# Values estimated by a neural network for materials that may not exist

[ML-r²SCAN with HSE06 band edges] LaVN3 (space group P1, #1), silicon substituting for nitrogen (Si_N) (remark: further charges may be stable): acceptor ionization energy (0/-) = 1.03 eV
[ML-DD-RSH-CAM] AgIn2AsTe2 (space group I-4m2, #119), oxygen substituting for tellurium (O_Te) (remark: further charges may be stable): acceptor ionization energy (0/-) = 0.76 eV
[ML-hybrid DFT (HSE06)] BaAg2O2 (space group I41/amd, #141), nitrogen substituting for oxygen (N_O) (remark: further charges may be stable): acceptor ionization energy (0/-) = 1.46 eV
[ML-hybrid DFT (HSE06)] zircon-type ZrSiO4, tin substituting for zirconium (Sn_Zr) (remark: further charges may be stable): acceptor ionization energy (0/-) = 4.61 eV
[ML-r²SCAN with HSE06 band edges] lanthanum dititanate (space group C2/m, #12), oxygen vacancy defect (Vac_O) (remark: further charges may be stable): acceptor ionization energy (0/-) = 4.89 eV
[ML-hybrid DFT (HSE06)] Ge(SO3)2 (space group P21/c, #14), nitrogen substituting for oxygen (N_O) (remark: further charges may be stable): acceptor ionization energy (0/-) = 2.76 eV
[ML-r²SCAN with HSE06 band edges] ferroelectric orthorhombic hafnium(IV) oxide, nitrogen substituting for oxygen (N_O) (remark: further charges may be stable): acceptor ionization energy (0/-) = 2.24 eV
[ML-DD-RSH-CAM] Li4TaNb3O12 (space group R3, #146), tungsten substituting for tantalum (W_Ta) (remark: further charges may be stable): acceptor ionization energy (0/-) = 4.89 eV
[ML-r²SCAN with HSE06 band edges] Zn2BeO3 (space group Imm2, #44), lithium substituting for zinc (Li_Zn) (remark: further charges may be stable): acceptor ionization energy (0/-) = 0.70 eV
[ML-r²SCAN with HSE06 band edges] SrVO2(SeO3)F (space group Pbca), N on O's site (remark: further charges may be stable): acceptor ionization energy (0/-) = 2.24 eV
[ML-hybrid DFT (HSE06)] Y3IrO6 (space group R-3, #148), oxygen interstitial (O_i) (remark: further charges may be stable): acceptor ionization energy (0/-) = 0.86 eV
[ML-hybrid DFT (HSE06)] Sn3(P2O7)2 (space group P21/c, #14), indium substituting for tin (In_Sn) (remark: further charges may be stable): acceptor ionization energy (0/-) = 2.00 eV
[ML-DD-RSH-CAM] digallium trisulfide (space group Cc, #9), silver substituting for gallium (Ag_Ga) (remark: further charges may be stable): acceptor ionization energy (0/-) = 1.00 eV
[ML-hybrid DFT (HSE06)] Sr2(NO3)(OH)3 (space group P-62m, #189), lithium substituting for strontium (Li_Sr) (remark: further charges may be stable): acceptor ionization energy (0/-) = 1.09 eV
[ML-r²SCAN+rVV10 with HSE06 band edges] VCrS4 (space group P-6m2, #187), sulfur vacancy defect (Va_S) (remark: further charges may be stable): acceptor ionization energy (0/-) = 0.45 eV
[ML-r²SCAN+rVV10 with HSE06 band edges] Al5GaTe5S8 (space group P1, #1), aluminum vacancy defect (Vac_Al) (remark: further charges may be stable): acceptor ionization energy (0/-) = 0.63 eV
[ML-hybrid DFT (HSE06)] zinc monoselenide (space group F-43m, #216), nitrogen substituting for selenium (N_Se) (remark: further charges may be stable): acceptor ionization energy (0/-) = 0.08 eV
[ML-hybrid DFT (HSE06)] CuP2Se (space group Pbca, #61), chlorine substituting for selenium (Cl_Se) (remark: further charges may be stable): acceptor ionization energy (0/-) = 0.69 eV
[ML-hybrid DFT (HSE06)] copper aluminum dioxide (space group P63/mmc, #194), fluorine substituting for oxygen (F_O) (remark: further charges may be stable): acceptor ionization energy (0/-) = 3.34 eV
[ML-r²SCAN with HSE06 band edges] MgAs2 (space group I4122, #98), carbon substituting for arsenic (C_As) (remark: further charges may be stable): acceptor ionization energy (0/-) = 0.53 eV
[ML-DD-RSH-CAM] Sr2Sc2(B2O5)(BO3)2 (space group C2/c, #15), antisite strontium on the scandium sublattice (Sr_Sc) (remark: further charges may be stable): acceptor ionization energy (0/-) = 2.01 eV
[ML-r²SCAN+rVV10 with HSE06 band edges] rubidium cadmium tribromide (space group Pnma, #62), antisite cadmium on the rubidium sublattice (Cd_Rb) (remark: further charges may be stable): acceptor ionization energy (0/-) = 3.18 eV
[ML-DD-RSH-CAM] Ag2Al2TeS3 (space group C2, #5), sulfur vacancy defect (Vac_S) (remark: further charges may be stable): acceptor ionization energy (0/-) = 2.56 eV
[ML-r²SCAN with HSE06 band edges] RhGeTe (space group Pbca, #61), antimony substituting for tellurium (Sb_Te) (remark: further charges may be stable): acceptor ionization energy (0/-) = 0.00 eV